| formula | symmetry | case | functional | remark | result |
|---|---|---|---|---|---|
| ε-GaSe (0001)/GdNbO4 (010) | - | - | ML-r2SCAN+rVV10 with HSE06 band edges | 4f levels left out | valence offset (film less substrate) 2.73 eV |
| orthorhombic RhScCu2 | No. 63 | - | ML-r2SCAN+rVV10 | - | shear modulus 46.2 GPa |
| rhombohedral AgSnTe2 | No. 166 | - | ML-r2SCAN+rVV10 | - | energy of formation -0.19 eV/atom |
| hexagonal Li3Mn3CoSi2NiSe8 | No. 186 | - | ML-r2SCAN | - | bulk modulus 49.7 GPa |
| NbAu2 (10-10)/cubic ZnS (110) Schottky contact | - | - | ML-r2SCAN+rVV10 with HSE06 band edges | this method failed a lab check | electron barrier 1.26 eV |
| Ge2ON2 | Cmc21 | O vacancy, in the growth that favours it most | ML-r2SCAN with HSE06 band edges | further charges may be stable | formation energy with Fermi level in mid gap 0.94 eV |
| amorphous Hf47Al37Si16 oxynitride with 43% N | - | - | ML-r2SCAN+rVV10 | a learned potential made the glass | density 6.77 g/cm³ |
| orthorhombic Cs2NaGaO4 | No. 70 | - | ML-r2SCAN+U | - | hole mass 9.1 m_e |
| cubic Pd2ZrSi | No. 225 | - | ML-r2SCAN | - | phonon-limited resistivity at 300 K 108 μΩ cm |
| amorphous Ta68Nb17Bi15 oxide | - | - | ML-r2SCAN+rVV10 | a learned potential made the glass | Young's modulus 80 GPa |
| PtGeO4 | C2/m | - | ML-r2SCAN | - | bulk modulus 89 GPa |
| tetragonal Ag2LaGaSe4(100) slab | No. 121 | - | ML-r2SCAN | - | ionization energy 5.49 eV |